Estimated by a model fitted to DFT

Pb (111)/rutile-structured GeO2 (101); surrogate r²SCAN+rVV10 (remark: this method failed a lab check: a work of adhesion's change between two substrates); ideal work of separation: 0.7 J/m2
film of orthorhombic NiGe (101) on bcc K (110); surrogate r²SCAN+rVV10; ideal work of separation: 1.2 J/m2
film of cubic YZn (100) on α-CdP2 (100); surrogate r²SCAN+rVV10 (remark: this method failed a lab check: work of separation); ideal work of separation: 1.9 J/m2
film of cubic Sc3InN (100) on cubic Nb3Al2C (100); surrogate r²SCAN+rVV10; ideal work of separation: 3.3 J/m2
film of orthorhombic SnS (100) on rhombohedral LaCuO2 (01-12); surrogate r²SCAN+rVV10; ideal work of separation: 0.6 J/m2
P6/mmm HfB2(11-20) on P41212 MgAs4(101); surrogate r²SCAN+rVV10 (remark: this method failed a lab check: work of separation); ideal work of separation: 1.9 J/m2
I-42d CuPN2(100) on Pnma GeSe(100); surrogate r²SCAN+rVV10; ideal work of separation: 1.7 J/m2
film of hexagonal NbAu2 (10-11) on orthorhombic HfSi2 (021); surrogate r²SCAN+rVV10; ideal work of separation: 2.9 J/m2
film of cubic BaTe (100) on SiO2 (100) [I-42d]; surrogate r²SCAN+rVV10; ideal work of separation: 1.4 J/m2
film of cubic GaN (110) on cubic PbSe (110); surrogate r²SCAN+rVV10; ideal work of separation: 1.2 J/m2
La (111)/La-ended La2SiO5 (010); surrogate r²SCAN+rVV10 (remark: this method failed a lab check: a work of adhesion's change between two substrates); ideal work of separation: 1.3 J/m2
I4/mmm MoSi2(001) on P-3m1 SnSe2(0001); surrogate r²SCAN+rVV10 (remark: this method failed a lab check: work of separation); ideal work of separation: 1.3 J/m2
film of hexagonal PbI2 (0001) [4H polytype] on rhombohedral NiTiO3 (0001); surrogate r²SCAN+rVV10; ideal work of separation: 0.4 J/m2
I41md NbAs(001) on Cmc21 MoP2(010); surrogate r²SCAN+rVV10; ideal work of separation: 3.6 J/m2
film of cubic PdCu3 (111) on fluorite-type PtIn2 (111); surrogate r²SCAN+rVV10; ideal work of separation: 2.3 J/m2
film of orthorhombic Y3Ge5 (011) on orthorhombic Ir3Si4 (100); surrogate r²SCAN+rVV10; ideal work of separation: 2.5 J/m2
film of hexagonal La10Si8O3 (10-10) on monoclinic NbTe2 (10-1); surrogate r²SCAN+rVV10; ideal work of separation: 1.1 J/m2
film of tetragonal HgCdTe2 (112) [zincblende (110)] on tetragonal BAsO4 (100); surrogate r²SCAN+rVV10; ideal work of separation: 0.4 J/m2
Sb (0001)/WSi2 (001); surrogate r²SCAN+rVV10 (remark: this method has passed no lab check, and failed one on pairs that react); ideal work of separation: 1.1 J/m2
Ta (110)/Ni2B (112); surrogate r²SCAN+rVV10 (remark: this method has passed no lab check, and failed one on pairs that react); ideal work of separation: 5.1 J/m2
film of stannite Cu2CdSnTe4 (101) on rhombohedral RbSmO2 (0001); surrogate r²SCAN+rVV10; ideal work of separation: 0.6 J/m2
P41212 MgAs4(101) on P63mc ZnO(10-10); surrogate r²SCAN+rVV10; ideal work of separation: 1.2 J/m2
Cmcm Pd3Te2(021) on R-3m Bi(0001); surrogate r²SCAN+rVV10; ideal work of separation: 1 J/m2
film of fcc Cu (100) on cubic PbTe (110); surrogate r²SCAN+rVV10 (remark: this method failed a lab check: work of separation); ideal work of separation: 1.3 J/m2
film of ZrSi2-type HfGe2 (010) on tetragonal PrOBr (001); surrogate r²SCAN+rVV10 (remark: this method failed a lab check: work of separation); ideal work of separation: 0.4 J/m2
film of B2 HoRh (110) on cubic ZnAl2O4 (110); surrogate r²SCAN+rVV10 (remark: this method failed a lab check: work of separation); ideal work of separation: 2.3 J/m2
Fm-3m Li3Sb(111) on Fddd RuAl2(001); surrogate r²SCAN+rVV10; ideal work of separation: 1.1 J/m2
film of tetragonal V3B2 (201) on cubic MgAl2O4 (100); surrogate r²SCAN+rVV10 (remark: this method failed a lab check: work of separation); ideal work of separation: 2.7 J/m2
film of rhombohedral Ni3C (01-12) on rhombohedral Bi (01-12); surrogate r²SCAN+rVV10; ideal work of separation: 2.4 J/m2
film of orthorhombic Sb2Se3 (100) on tetragonal AgLaOS (102); surrogate r²SCAN+rVV10; ideal work of separation: 0.6 J/m2
film of TiO2 (112) [I4_1/amd] on cubic BaO (100); surrogate r²SCAN+rVV10; ideal work of separation: 0.7 J/m2
film of hexagonal InN (11-20) on tetragonal AcOCl (001); surrogate r²SCAN+rVV10; ideal work of separation: 1.1 J/m2